Surrogate-model predictions

ML-estimated HSE06 gives Lu_Zn–V_Zn pair with charge -1 in ZnO (wurtzite) a migration barrier of 1.39 eV.

ML-estimated HSE06 predicts that Mg in place of one Zr atom paired with an extra, interstitial C atom in baddeleyite (ZrO2) (remark: shallow levels aren't counted) has a ε(-2/-4) referenced to the valence band edge of 4.23 eV.

ML-predicted HSE06 gives N on Ge's site next to interstitial Cu in germanium a binding energy, neutral complex from neutral partners of 1.48 eV.

surrogate HSE06 gives a Mn_i interstitial paired with a sodium atom at an interstitial site in c-Si a binding energy with pair and constituents neutral of 0.35 eV.

ML-r2SCAN gives diffusing Mn interstitials in the 0 charge state in Al2O3 [R-3c] (corundum) an activation energy for migration of 2.34 eV.

estimated HSE06 predicts that Cd replacing a Ga atom next to Si in place of one As atom in zinc-blende GaAs [F-43m] has a reaction energy gain for Cd_Ga(-1) + Si_As(-1) + 2 h⁺ → Cd_Ga–Si_As(0) of 0.13 eV.

ML-HSE06 gives C atom at an interstitial site in the +2 charge state in SnO (tetragonal) a migration energy of 1.1 eV.

ML-predicted HSE06 gives the Ga_Ge-Y_Ge pair in α-quartz GeO2 [P3121] a binding energy (positive if they attract) (between neutral defects) of 1.3 eV.

estimated HSE06 predicts that phosphorus on the selenium site next to a nickel interstitial in 2H-WSe2 [P63/mmc] has a binding energy of the neutral pair of 1.31 eV.

ML-HSE06 gives the Na_Ga substitutional defect with N on the O sublattice as its nearest neighbour in monoclinic Ga2O3 an equilibrium binding energy at the conduction band's bottom of -1.5 eV.

ML-HSE06 predicts that Ba on La's site next to Hf on Al's site in rhombohedral LaAlO3 has an energy lowering upon pairing, Ba_La(-1) + Hf_Al(+1) → Ba_La–Hf_Al(0) of 0.21 eV.

surrogate HSE06 gives the 1NN complex of Mo at a site normally held by In with the Ta_Ga substitutional defect in CuAu-I ordered InGaAs2 (an ordered alloy) a pair binding energy for a Fermi level at the valence band's top of -0.45 eV.

ML-r2SCAN predicts that Fe in interstitial configuration in the +1 charge state in Y3Al5O12 (garnet) has a migration barrier of 0.51 eV.

surrogate HSE06 hybrid DFT gives the complex formed by a vanadium interstitial defect and a Cl interstitial defect in GaSb an association energy (E_F = E_v + E_g/2, positive means attraction) of 0.68 eV.

ML-HSE06 predicts that a complex of one H atom in an interstitial position and Nb occupying one B site at nearest-neighbour separation in BN [F-43m] has a binding energy in the neutral charge state of 2.44 eV.

ML-HSE06 predicts that Be substituting for C and a single Sb atom replacing C side by side in 4H-SiC (remark: shallow levels aren't counted) has a E(+1/0) − E_VBM of 1.15 eV.

estimated HSE06 gives Lu at a site normally held by Ga as a nearest neighbour of the N_i defect in wurtzite GaN [P63mc] a binding energy of the -1 complex of 0.59 eV.

surrogate HSE06 predicts that a single W atom replacing C and Ge substituting for C side by side in C [Fd-3m] has a binding energy (positive if they attract) (between neutral defects) of -0.58 eV.

estimated HSE06 gives Fe on the Si site next to Hf at a Si site in ZrSiO4 [I41/amd] a binding energy, neutral complex from neutral partners of 0.23 eV.

estimated HSE06 gives a Cu_La substitution paired with a Cl_i interstitial in hexagonal La2O3 [P-3m1] a binding energy (positive if they attract) (Fermi level at mid-gap) of 1.2 eV.

ML-estimated HSE06 gives a complex of substitutional barium on the hafnium sublattice and a germanium atom occupying a silicon site in hafnon (HfSiO4) a binding energy associated with Ba_Hf(0) + Ge_Si(0) → Ba_Hf–Ge_Si(0) of 0.1 eV.

ML-estimated HSE06 gives interstitial N next to interstitial Na in SiGe, ordered as zinc blende (the real alloy is random) a binding energy of the complex formed via N_i(-1) + Na_i(+1) → N_i–Na_i(0) of 0.88 eV.

ML-HSE06 gives B replacing a Mg atom paired with a Zn_Mg substitution in rock-salt MgO a E_B (neutral) of 0.82 eV.

estimated HSE06 gives an extra, interstitial Na atom beside substitutional Ga on the Hf sublattice in Hf0.5Zr0.5O2 in hafnia's polar orthorhombic form, with Hf and Zr in alternate (001) planes (remark: shallow levels aren't counted) a ε(+1/0) above the valence band maximum of 0.6 eV.